- (010)-oriented Be6ZnGa8S19 surface (Imm2): ML-r2SCAN IP 6.48 eV
- K2Li3GaO4 (P21/c), (011) surface: ML-r2SCAN IP 3.53 eV
- (40-1)-oriented Ru(SCN)2 surface (C2/m): ML-r2SCAN+rVV10 IP 5.65 eV
- CuNpSe2 (P21/c), (102) surface: ML-r2SCAN IP 4.37 eV
- (010)-oriented Mg6Si2RuO12 surface (P-1): ML-r2SCAN IP 4.33 eV
- (10-11)-oriented NaInCl3 surface (R3): ML-r2SCAN+rVV10 IP 6.45 eV
- (102)-oriented SrNd2Co2ZnO8 surface (P4/mmm): ML-r2SCAN (remark: 4f levels left out) IP 4.87 eV
- (151)-oriented Rb2BaSiO4 surface (C2/m): ML-r2SCAN IP 3.44 eV
- (11-20)-oriented WSb6S12 surface (R-3): ML-r2SCAN IP 5.26 eV
- RhSCl (P63mc), (10-12) surface: ML-r2SCAN IP 5.86 eV
- (100)-oriented SrGeOS surface (Pbcm): ML-r2SCAN IP 5.31 eV
- (101)-oriented chalcopyrite CuAlTe2 surface: ML-r2SCAN+rVV10 IP 5.04 eV
- (100)-oriented Ba2TaN3 surface (C2/c): ML-r2SCAN IP 2.27 eV
- Rb2SrS2 (P21/c), (11-1) surface: ML-r2SCAN IP 3.43 eV
- LiAsN2 (Pna21), (210) surface: ML-r2SCAN IP 5.42 eV
- (101)-oriented ordered TlFeTe1.5S1.5 surface (Pnma): ML-r2SCAN+rVV10 IP 4.84 eV